Estimates from a network trained on simulations for materials that may not exist (not calculations):

crystal & space group & functional & electron effective mass m* [mₑ] \\
\hline
Li2CdGeS3Se & Cm, no. 8 & ML-r2SCAN+rVV10 & 0.33 \\
BaCa3Si4O12 & F222, no. 22 & ML-r2SCAN & 0.49 \\
KBa6Sb4S20 & P-1 & ML-r2SCAN+rVV10 & 3.4 \\
Be2H2Se & I-42d & ML-r2SCAN & 0.49 \\
CaCrSn(PO4)3 & Immm, no. 71 & ML-r2SCAN+U & 2.23 \\
In2Ga7Te9 & C2/m, no. 12 & ML-r2SCAN+rVV10 & 0.48 \\
PdGe23N32 & R-3m, no. 166 & ML-r2SCAN & 0.91 \\
Sr4Nb2WO12 & R-3m, no. 166 & ML-HSE06 with spin-orbit coupling where it matters, over all directions & 1.13 \\
MgMo3S4 & P1 & ML-r2SCAN+rVV10 & 1.20 \\
Ca10AlTi8VSi10O50 & P-1, no. 2 & ML-r2SCAN & 5.6 \\
RuNbO4 & I4_1md, no. 109 & ML-HSE06 & 2.11 \\
C11H18Cl2P4OPdMo & P-1, no. 2 & ML-r2SCAN+rVV10 & 9.5 \\
BaThN2 & I-42d & ML-r2SCAN & 0.62 \\
Sm2MnAlO6 & P2_1/c, no. 14 & ML-r2SCAN+U & 2.38 \\
K4MgBr6 & R-3c, no. 167 & ML-r2SCAN+rVV10 & 0.37 \\
C12H14Cl2N2Sn & P312 & ML-r2SCAN+rVV10 & 3.7 \\